Surrogate-model predictions

compound & symmetry & case & functional & remark & result \\
\hline
beta-Si3N4 & P63/m & Sb_Si-C_i complex & estimated HSE06 & shallow levels aren't counted & transition level above valence band (+1/0) 2.6 eV \\
HfZrO4 & Pc & S_O-V_O complex, an ordered alloy & ML-HSE06 & shallow levels aren't counted & transition level above valence band (-2/-4) 5.47 eV \\
wurtzite GaN & - & complex of La on the Ga sublattice and an extra Be atom between lattice sites at nearest-neighbour separation & estimated HSE06 & shallow levels aren't counted & +2/+1 level, VBM-referenced 3.18 eV \\
monoclinic HfO2 & - & complex of a Cu interstitial and an O atom at an interstitial site & ML-estimated HSE06 & shallow levels aren't counted & (+3/+2) level measured from the valence band maximum 0.64 eV \\
α-quartz SiO2 & - & Cu on the Si site next to a F_i interstitial & ML-HSE06 & shallow levels aren't counted & (+1/0) level measured from the valence band maximum 0.63 eV \\
theta-Al2O3 & - & C on O's site next to interstitial Co & surrogate HSE06 & shallow levels aren't counted & position of the +5/+4 level above the VBM 0.79 eV \\
4H-SiC & - & Te_C-V_C pair & ML-estimated HSE06 & shallow levels aren't counted & location of ε(0/-1) above the valence band edge 2.89 eV \\
monoclinic ZrO2 & - & F on O's site next to S on O's site & ML-HSE06 & shallow levels aren't counted & +5/+3 level relative to the VBM 1.25 eV \\
hafnon, HfSiO4 & - & Mg-on-Si substitution directly beside Se occupying one O site & surrogate HSE06 & shallow levels aren't counted & E(+4/+2) − E_VBM 0.86 eV \\
quartz-type GeO2 & - & Fe_Ge substitutional defect next to S substituting for O & ML-HSE06 & shallow levels aren't counted & transition level above valence band (+1/0) 2.21 eV \\